Machine-learning estimates, not calculations

According to ML-r2SCAN+rVV10, Pm-3m SrHg(111) on R-3m Sb2Te2Se(0001) (remark: this method failed a lab check: work of separation) has a work of separation W_sep of 0.86 J m-2.
According to ML-r2SCAN+rVV10, Fm-3m Pt(111) on R3m GeTe(11-20) (remark: this method failed a lab check: work of separation) has a work of separation W_sep of 2.45 J m-2.
At the ML-r2SCAN+rVV10 level, Bi(0001)/MoN(10−11) (remark: this method has passed no lab check, and failed one on pairs that react) shows a work of separation W_sep of 1.39 J m-2.
At the ML-r2SCAN+rVV10 level, Pm-3m ZrIr3(110) on I4/mcm AgAuF4(110) (remark: this method failed a lab check: work of separation) shows a work of separation W_sep of 3.84 J m-2.
At the ML-r2SCAN+rVV10 level, V2O5(001) on top of SbI3(0001) shows a work of separation W_sep of 0.21 J m-2.
According to ML-r2SCAN+rVV10, TiN(100) on top of CaPtO3(011) (remark: this method failed a lab check: work of separation) has a work of separation W_sep of 2.85 J m-2.
According to ML-r2SCAN+rVV10, Ba2ZnN2(110) on top of TiCoSb(110) has a work of separation W_sep of 1.73 J m-2.
According to ML-r2SCAN+rVV10, Pt3Sn(111)/CaO(110) (remark: this method failed a lab check: a work of adhesion's change between two substrates) has a work of separation W_sep of 1.88 J m-2.
According to ML-r2SCAN+rVV10, ScAl3(100) on top of Ba3V2O8(0001) (remark: this method failed a lab check: work of separation) has a work of separation W_sep of 0.55 J m-2.
According to ML-r2SCAN+rVV10, Zr(0001) on AlF3(01−12) (rhombohedral trifluoride structure) (remark: this method failed a lab check: a work of adhesion's change between two substrates) has a work of separation W_sep of 1.17 J m-2.
At the ML-r2SCAN+rVV10 level, NbPd3(001) on top of In2S3(001) (remark: this method failed a lab check: work of separation) shows a work of separation W_sep of 2.17 J m-2.
According to ML-r2SCAN+rVV10, Pt2Ge(11-21) on top of Ba3SiO5(110) (remark: this method failed a lab check: work of separation) has a work of separation W_sep of 1.6 J m-2.
At the ML-r2SCAN+rVV10 level, BaNbO3(111) on top of MnF2(101) (remark: this method failed a lab check: work of separation) shows a work of separation W_sep of 2.03 J m-2.
According to ML-r2SCAN+rVV10, Fe2B(101) on top of PtCoO2(0001) has a work of separation W_sep of 5.48 J m-2.
At the ML-r2SCAN+rVV10 level, Ba(110)/corundum-structured Al2O3(11−20) (remark: this method failed a lab check: a work of adhesion's change between two substrates) shows a work of separation W_sep of 1.31 J m-2.
According to ML-r2SCAN+rVV10, SiTe2(10-10) on top of Cs2TeCl6(110) (remark: this method failed a lab check: work of separation) has a work of separation W_sep of 0.15 J m-2.
At the ML-r2SCAN+rVV10 level, WC(10-11) on top of Zr(10-10) shows a work of separation W_sep of 4.65 J m-2.
At the ML-r2SCAN+rVV10 level, CuAu(001) on top of LaMg2(100) shows a work of separation W_sep of 3.05 J m-2.
At the ML-r2SCAN+rVV10 level, YIr2(111) on top of CoSi2(111) shows a work of separation W_sep of 3.51 J m-2.
At the ML-r2SCAN+rVV10 level, TiAl3(101) on top of Nb5N6(10-12) shows a work of separation W_sep of 3.39 J m-2.
At the ML-r2SCAN+rVV10 level, P-3m1 BaMg2Bi2(0001) on P-3m1 CaMg2Sb2(0001) shows a work of separation W_sep of 1.35 J m-2.
According to ML-r2SCAN+rVV10, Ir4Si5(001) on top of PdTe2(0001) has a work of separation W_sep of 1.45 J m-2.
According to ML-r2SCAN+rVV10, HfIr3(100) on top of BaMoO4(001) (remark: this method failed a lab check: work of separation) has a work of separation W_sep of 1.97 J m-2.
According to ML-r2SCAN+rVV10, MnPt(110) on top of W2B(211) has a work of separation W_sep of 4.29 J m-2.